Approximate values from a learned model for materials that may not exist (not calculations).

InAlAs2 (001)–Ru2P interface / ML-r2SCAN / interface energy: 0.9 J m⁻²
strontium scandium rhodium sulfide SrScRhS4 (R3m, no. 160) / ML-HSE06 / predicted Eg: 1.9 eV
lanthanum osmium indium nitride LaOs2InN (Cmcm, no. 63), (110) face / ML-r²SCAN+rVV10 / work function φ: 3.0 eV
FeO(SO4) (C2/c, no. 15) / ML-r2SCAN / predicted Eg: 0.4 eV
CsCo2RhAt8 (R-3, no. 148) / ML-r²SCAN+U+rVV10 / hole eff. mass: 2.3 m₀
lead chromium oxide Pb2CrO5 (P1, no. 1), (01-2) face, from the bulk band edges / ML-HSE06 / IP: 6.9 eV
amorphous Si85Zr15 oxynitride with 71% N / ML-r2SCAN (remark: a learned potential made the glass) / static k value: 10
GaSb (001)–TaAl3 interface / ML-r2SCAN / interface energy: 1.3 J m⁻²
ZrRhAu2 intermetallic (I-4m2, no. 119) / ML-r2SCAN / plasma frequency ωp: 4.4 eV
CuYO2 (R-3m), interstitial H / ML-r²SCAN with HSE06 band edges (remark: further charges may be stable) / (+/0) donor level above the valence band: 1.5 eV
nickel boride Ni7B3 (P63mc, no. 186), (21-30) face / ML-RPBE / work function φ: 4.6 eV
yttrium tungsten oxide Y2W3O12 (Pbcn, no. 60), substitutional F on the O site / ML-HSE06 (remark: further charges may be stable) / acceptor ionization energy (0/-): 5.5 eV
monolayer α-In2Se3 (octahedral In down) on NiAl(110) / ML-r²SCAN+rVV10 with HSE06 band edges (remark: this method failed a lab check) / ΦBn: -0.1 eV
Sb (0001)/ML WSe2 contact / ML-r²SCAN+rVV10 / ideal work of separation (unrelaxed): 0.3 J m⁻²
RhBi on N-terminated diamond(110) / ML-r²SCAN with HSE06 band edges (remark: this method failed a lab check) / ΦBn: 2.4 eV
yttrium gallium molybdenum oxide YGaMoO6 (Ama2, no. 40) / ML-r²SCAN+U / hole eff. mass: 3.1 m₀